Estimates, from a fitted model

Each compound, then its ML-estimated lattice thermal conductivity [W/mK]
NiBi2Te = 1.83
SrMg2Bi2 = 4.03
Nb0.7225Rh0.1275CoSb = 3.27
Ge1.01Te0.95S0.05 = 1.56
Ta0.81Co0.01BiIr0.99 = 3.26
Li2CuAs = 2.04
Nd4InBiS9 = 0.89
TaNiSn = 4.68